Machine-learning estimates, not calculations

crystal, symmetry, system, method, remark, result
β-Ga2O3, -, carbon replacing an oxygen atom paired with lanthanum replacing a gallium atom, ML-HSE06, shallow levels aren't counted, +4/+3 level relative to the VBM 2.05 eV
α-Al2O3, -, Y-on-Al substitution in the first coordination shell of a single Al interstitial, surrogate HSE06, shallow levels aren't counted, +2/+1 ionization level above the VBM 5.93 eV
LaAlO3, R-3c, "Mo on interstitial sites with charge 0, rhombohedral", ML-estimated r2SCAN, -, migration barrier 1.39 eV
wurtzite AlN, -, 1NN complex of the As_N substitutional defect with the C interstitial, estimated HSE06, shallow levels aren't counted, transition level above valence band (+2/+1) 1.97 eV
GeO2, -, "Ba_Ge–V_Ge complex with charge -6, rutile", estimated r2SCAN, -, migration barrier 2.69 eV
zinc-blende GaP, -, nearest-neighbor pair of a hydrogen interstitial and a lithium atom occupying a gallium site, estimated HSE06, -, binding energy evaluated at mid-gap 1.72 eV
4H-SiC, -, "O_Si bound to a nearest-neighbour Si vacancy, q = -2", ML-r2SCAN, -, migration barrier 6.14 eV
Si, Fd-3m, "tin hopping via vacancies, diamond-cubic, on Si's site, paired with a vacancy of Si, charge -2", ML-estimated r2SCAN, -, migration barrier 1.53 eV
fluorite CaF2, -, one La atom in place of a host Ca atom adjacent to As on the F sublattice, estimated HSE06, -, binding energy (positive if they attract) (between neutral defects) 5.06 eV
Sc2O3, Ia-3, "migration of interstitial Sn, bixbyite, charge 0", estimated HSE06, -, diffusion barrier 1.26 eV
cubic Y2O3, Ia-3, first-neighbour pair formed by Ti on the Y sublattice and a single C atom replacing O, ML-estimated HSE06, shallow levels aren't counted, thermodynamic +5/+3 level above the valence band 2.26 eV
rutile TiO2, -, Sc atom occupying a Ti site paired with Ta at a Ti site, surrogate HSE06, -, binding energy (positive if they attract) (between neutral defects) 2.92 eV